Approximate values: calculated results with some random noise added.

Approximate HSE06 + SOC predicts the electron barrier from the first layer into the second for the In₀.₄₃₇₅Ga₀.₅₆₂₅P/Ge interface, (110) orientation, at the in-plane lattice constant of GaAs (remark: this method failed a lab check: barrier for electrons) to be -0.21 eV.
The approximate HSE06 + SOC data give the electron barrier from the first layer into the second for the GaP₀.₆₈₇₅Sb₀.₃₁₂₅/AlAs interface, (001) orientation, at the in-plane lattice constant of GaAs as -0.3 eV.
The approximate HSE06 + SOC data give the electron barrier from the first layer into the second for the AlSb/In₀.₆₈₇₅Ga₀.₃₁₂₅As₀.₈₁₂₅Sb₀.₁₈₇₅ interface, (001) orientation, at the in-plane lattice constant of GaSb as about -1.35 eV.
With approximate dielectric-dependent hybrid + SOC, the electron barrier from the first layer into the second for the PbTiO₃/YGa₀.₅In₀.₅O₃ interface, (001) orientation, at the in-plane lattice constant of SrTiO₃ (remark: this method failed a lab check: barrier for electrons) is 1.99 eV.
Method: approximate HSE06 + SOC; property: electron barrier from the first layer into the second; structure: the Al₀.₆₈₇₅Ga₀.₃₁₂₅Sb/MgS₀.₅₆₂₅Te₀.₄₃₇₅ interface, (110) orientation, at the in-plane lattice constant of Al₀.₆₈₇₅Ga₀.₃₁₂₅Sb (remark: this method failed a lab check: barrier for electrons); value: about -0.33 eV.
Evaluating the electron barrier from the first layer into the second for InAs0.4375P0.5625/In0.625Al0.375As0.625P0.375 on InP(001) with approximate HSE06 + SOC gives about 0.4 eV.
The entry for the PbSn₀.₇₅Ti₀.₂₅O₃/CaZrO₃ interface, (001) orientation, at the in-plane lattice constant of LaInO₃ (remark: this method failed a lab check: barrier for electrons) records the approximate dielectric-dependent hybrid + SOC electron barrier from the first layer into the second as 1.66 eV.
As for the La₀.₅Y₀.₅ScO₃/SrGeO₃ interface, (001) orientation, at the in-plane lattice constant of SrTiO₃ (remark: this method failed a lab check: barrier for electrons), the electron barrier from the first layer into the second with approximate dielectric-dependent hybrid + SOC comes out at about -3.96 eV.
Based on approximate HSE06 + SOC, the electron barrier from the first layer into the second for Al0.4375Ga0.5625N/In0.0625Al0.75Ga0.1875N on GaN(0001) is estimated at 0.17 eV.
For the electron barrier from the first layer into the second for Sr0.5Pb0.5ZrO3/PbHfO3 on Ba0.5Ca0.5SnO3(001) (remark: this method failed a lab check: barrier for electrons), the approximate dielectric-dependent hybrid + SOC value is about -1.10 eV.
If approximate HSE06 + SOC is used for the Al₀.₉₃₇₅Ga₀.₀₆₂₅P/Al₀.₇₅Ga₀.₂₅P interface, (001) orientation, at the in-plane lattice constant of Al₀.₇₅Ga₀.₂₅P, the resulting electron barrier from the first layer into the second is about 0.1 eV.
This section concerns AlAs/In0.3125Al0.6875P on GaAs(001), whose electron barrier from the first layer into the second in approximate HSE06 + SOC is 0.05 eV.
The electron barrier from the first layer into the second that approximate dielectric-dependent hybrid + SOC assigns to the β-Al₁.₂₅Ga₀.₇₅O₃/β-Al₁.₅In₀.₂₅Ga₀.₂₅O₃ interface, (001) orientation, at the in-plane lattice constant of β-Al₁.₅In₀.₂₅Ga₀.₂₅O₃ is about -0.29 eV.
The approximate HSE06 + SOC prediction for the electron barrier from the first layer into the second of the Si₀.₉₀₆₂₅Sn₀.₀₉₃₇₅/Si₀.₇₁₈₇₅Ge₀.₂₈₁₂₅ interface, (001) orientation, at the in-plane lattice constant of Si is about 0.41 eV.
Next is the In₀.₁₈₇₅Ga₀.₈₁₂₅As/Al₀.₃₇₅Ga₀.₆₂₅As₀.₉₃₇₅Sb₀.₀₆₂₅ interface, (001) orientation, at the in-plane lattice constant of GaAs, where approximate HSE06 + SOC puts the electron barrier from the first layer into the second at about 0.2 eV.
The approximate HSE06 + SOC functional places the electron barrier from the first layer into the second for the Cd₀.₂₅Mg₀.₇₅S₀.₈₇₅Se₀.₁₂₅/Ge interface, (110) orientation, at the in-plane lattice constant of Ge (remark: this method failed a lab check: barrier for electrons) at -0.2 eV.
This section concerns the β-Al₀.₅In₀.₅GaO₃/β-Ga₂O₃ interface, (010) orientation, at the in-plane lattice constant of β-Ga₂O₃, whose electron barrier from the first layer into the second in approximate dielectric-dependent hybrid + SOC is about 0.18 eV.
Turning to CaHfO3/PbHf0.25Sn0.75O3 on CaHfO3(001) (remark: this method failed a lab check: barrier for electrons), the approximate dielectric-dependent hybrid + SOC electron barrier from the first layer into the second amounts to about -2.28 eV.
